Estimates for ideal, clean interfaces

rhombohedral Al2O3(0001) with a β-PbF2(110) overlayer by ML-estimated r2SCAN+rVV10 → ideal work of separation (W_sep) 1.68 J/m^2
pyrochlore Gd2Ti2O7(100) with a hexagonal Zn(0001) overlayer by ML-estimated r2SCAN+rVV10 (remark: this method failed a lab check: work of separation) → ideal work of separation (W_sep) 0.56 J/m^2
cubic Mo3Ge(110) with a tetragonal MoO2(100) overlayer by ML-estimated r2SCAN+rVV10 → ideal work of separation (W_sep) 3.03 J/m^2
I4/mcm Fe2B(101) on P4/mcc NbTe4(100) by ML-estimated r2SCAN+rVV10 → ideal work of separation (W_sep) 1.37 J/m^2
cubic TbHg(110) with a tetragonal Mo2B(211) overlayer by ML-estimated r2SCAN+rVV10 → ideal work of separation (W_sep) 3.07 J/m^2
rhombohedral Ga2O3(10-11) with an orthorhombic W2C(010) overlayer by ML-estimated r2SCAN+rVV10 (remark: this method failed a lab check: work of separation) → ideal work of separation (W_sep) 3.19 J/m^2
CaFe2O4-type SrY2O4(100) with a NiAs-type RhTe(10-11) overlayer by ML-estimated r2SCAN+rVV10 (remark: this method failed a lab check: work of separation) → ideal work of separation (W_sep) 0.7 J/m^2
fluorite-type NiSi2(110) with a tetragonal MoSi2(110) overlayer by ML-estimated r2SCAN+rVV10 → ideal work of separation (W_sep) 2.68 J/m^2
orthorhombic Ru4Si3(001) with a hexagonal Co(10-10) overlayer by ML-estimated r2SCAN+rVV10 → ideal work of separation (W_sep) 4.83 J/m^2
Li(110)–brookite-type TiO2(110) interface by ML-estimated r2SCAN+rVV10 (remark: this method failed a lab check: a work of adhesion's change between two substrates) → separation work 2.56 J/m^2
cubic PdCu3(100) with a cubic Nb3Ge(100) overlayer by ML-estimated r2SCAN+rVV10 → ideal work of separation (W_sep) 3.92 J/m^2
I41/amd ZrSiO4(110) on P4/nmm NdOCl(001) by ML-estimated r2SCAN+rVV10 → ideal work of separation (W_sep) 0.54 J/m^2